Output of a DFT surrogate (not first-principles results)

Within ML-hybrid DFT (HSE06), a (21-31) slab of Ga1 H3 O6 W1 in P63 (from the bulk band edges) is found to have an E_vac − E_VBM of 9.07 eV. Within ML-DFT (r2SCAN), the interface between Ta3B4 and ZnTe (001) is found to have an interfacial energy γ of 1.80 J/m².